Estimated by a model fitted to DFT

Calculations on an oxygen interstitial beside nitrogen at an oxygen site in monoclinic ZrO2 [P21/c] with ML-predicted HSE06 (remark: shallow levels aren't counted) yield a transition level for +6/+5 relative to the VBM of 0.03 eV. With ML-predicted r2SCAN, we obtain for the Co interstitial in the 0 charge state in In0.5Ga0.5As, with In and Ga in alternate (001) planes (the real alloy is mostly random) a hopping barrier for long-range diffusion of 0.31 eV. Calculations on substitutional Zn on the Sn site with W on the Sn sublattice as its nearest neighbour in rutile SnO2 with ML-HSE06 (remark: shallow levels aren't counted) yield a +1/0 thermodynamic level (from VBM) of 0.55 eV. Calculations on a complex of a Ga_C substitution and an O_C substitution in diamond with ML-predicted HSE06 yield a binding energy (attraction positive) for Ga_C(-1) + O_C(0) → Ga_C–O_C(-1) of 3.24 eV.